Estimates for ideal, clean interfaces

Calculations on VN(100) on AgCl(100) with surrogate r2SCAN+rVV10 (remark: this method failed a lab check: work of separation) yield a work of separation per unit area of 0.75 J/m^2.

Calculations on MoC(10-10) on PtAl(110) with surrogate r2SCAN+rVV10 yield a work of separation per unit area of 3.09 J/m^2.

Calculations on SrSn2As2(0001) on NbTe2(10-1) with surrogate r2SCAN+rVV10 yield a work of separation per unit area of 0.33 J/m^2.

Calculations on Cu3NbS4(110) on CaTiO3(001) with surrogate r2SCAN+rVV10 yield a work of separation per unit area of 0.93 J/m^2.

Calculations on Al(111) on Tm2O2S(0001) with surrogate r2SCAN+rVV10 (remark: this method failed a lab check: work of separation) yield a work of separation per unit area of 1.43 J/m^2.

With surrogate r2SCAN+rVV10, we obtain for MgSe2(100) on PrOI(001) a work of separation per unit area of 0.21 J/m^2.

Calculations on Dy(10-10) on MgO(100) with surrogate r2SCAN+rVV10 (remark: this method failed a lab check: work of separation) yield a work of separation per unit area of 0.89 J/m^2.

With surrogate r2SCAN+rVV10, we obtain for Cd(10-10) on IrSi(011) a work of separation per unit area of 2.04 J/m^2.

Calculations on Pm-3m ThTe(111) on Fm-3m PrH2(111) with surrogate r2SCAN+rVV10 yield a work of separation per unit area of 1.32 J/m^2.

Calculations on Fm-3m TiN(100) on P63/mmc Tc(0001) with surrogate r2SCAN+rVV10 yield a work of separation per unit area of 2.9 J/m^2.

With surrogate r2SCAN+rVV10, we obtain for CuAu3(100) on Th(100) a work of separation per unit area of 3.31 J/m^2.

Calculations on CoSn2(110) on CdTe(111)A with surrogate r2SCAN+rVV10 (remark: this method failed a lab check: work of separation) yield a work of separation per unit area of 1.1 J/m^2.